Cu2PtSe4 [Fd-3m] by ML-DFT (r2SCAN) => absorption of a small sphere in water (700 to 1350 nm) 7.3 μm²/μm³
intermetallic Sc<sub>2</sub>Mg [I4/mmm] by ML-DFT (r2SCAN) => absorption of a small sphere in water (700 to 1350 nm) 6.1 μm²/μm³
ordered Ba<sub>0.5</sub>Ca<sub>0.5</sub>RhIn<sub>2</sub> [Amm2] by ML-DFT (r2SCAN) => absorption of a small sphere in water (700 to 1350 nm) 6.3 μm²/μm³
Ca18Cd3Si5Bi10 [Cmcm] by ML-r2SCAN+rVV10 => absorption of a small sphere in water (700 to 1350 nm) 2.9 μm²/μm³
LiLa<sub>3</sub>Y<sub>10</sub>Co<sub>2</sub>Sn<sub>3</sub> [Pmmm] by ML-DFT (r2SCAN) => absorption of a small sphere in water (700 to 1350 nm) 5.8 μm²/μm³
Sc2AsTe [P63/mmc] by ML-r2SCAN+rVV10 => absorption of a small sphere in water (700 to 1350 nm) 7.7 μm²/μm³
Ti3AsRu3Pt6Rh7 [P4/mmm] by ML-DFT (r2SCAN) => absorption of a small sphere in water (700 to 1350 nm) 2.7 μm²/μm³
calcium titanium boride (CaTiB) [P4/nmm] by ML-r2SCAN+rVV10 => absorption of a small sphere in water (700 to 1350 nm) 8.3 μm²/μm³
intermetallic Sr<sub>2</sub>GaZn<sub>7</sub> [P-4m2] by ML-DFT (r2SCAN) => absorption of a small sphere in water (700 to 1350 nm) 4.1 μm²/μm³
europium chromium phosphide (EuCr<sub>2</sub>P<sub>2</sub>) [I4/mmm] by ML-DFT (r2SCAN) => absorption of a small sphere in water (700 to 1350 nm) 8.1 μm²/μm³
strontium rhodium phosphide (Sr<sub>3</sub>Rh<sub>2</sub>P) [R-3c] by ML-DFT (r2SCAN) => absorption of a small sphere in water (700 to 1350 nm) 6.4 μm²/μm³
Zr5Pt4Ir4 [I4/m] by ML-DFT (r2SCAN) => absorption of a small sphere in water (700 to 1350 nm) 4.3 μm²/μm³
intermetallic YNi<sub>4</sub>IrIn<sub>2</sub> [P4/mmm] by ML-DFT (r2SCAN) => absorption of a small sphere in water (700 to 1350 nm) 4.7 μm²/μm³
strontium palladium gallium silicide (SrPdGa<sub>2</sub>Si) [I4mm] by ML-DFT (r2SCAN) => absorption of a small sphere in water (700 to 1350 nm) 7.8 μm²/μm³
La<sub>2</sub>HoCd<sub>17</sub>Si<sub>2</sub>Ni<sub>2</sub> [Pm] by ML-DFT (r2SCAN) => absorption of a small sphere in water (700 to 1350 nm) 4.0 μm²/μm³
lanthanum vanadium rhodium arsenide (La<sub>2</sub>VRh<sub>3</sub>As<sub>4</sub>) [P-4m2] by ML-DFT (r2SCAN) => absorption of a small sphere in water (700 to 1350 nm) 6.0 μm²/μm³
O<sub>4</sub>Cu<sub>3</sub>Ga [I4/mmm] by ML-DFT (r2SCAN) => absorption of a small sphere in water (700 to 1350 nm) 18 μm²/μm³
titanium niobium antimonide (TiNbSb<sub>4</sub>) [P2/m] by ML-r2SCAN+rVV10 => absorption of a small sphere in water (700 to 1350 nm) 3.8 μm²/μm³
intermetallic Ca<sub>3</sub>Ru<sub>2</sub>Al<sub>4</sub> [C2/m] by ML-DFT (r2SCAN) => absorption of a small sphere in water (700 to 1350 nm) 6.3 μm²/μm³
intermetallic Sn<sub>6</sub>Ag<sub>5</sub>Ga [Cmmm] by ML-DFT (r2SCAN) => absorption of a small sphere in water (700 to 1350 nm) 1.9 μm²/μm³
lanthanum gallium palladium selenide (La<sub>8</sub>GaPdSe<sub>9</sub>) [R-3] by ML-r2SCAN+rVV10 => absorption of a small sphere in water (700 to 1350 nm) 14 μm²/μm³
intermetallic AuNi<sub>2</sub>Pt [I4/mmm] by ML-DFT (r2SCAN) => absorption of a small sphere in water (700 to 1350 nm) 3.5 μm²/μm³
intermetallic CoPtIn<sub>2</sub> [P4/mmm] by ML-DFT (r2SCAN) => absorption of a small sphere in water (700 to 1350 nm) 8.1 μm²/μm³
ZrNb4C6 [Cmcm] by ML-DFT (r2SCAN) => absorption of a small sphere in water (700 to 1350 nm) 5.8 μm²/μm³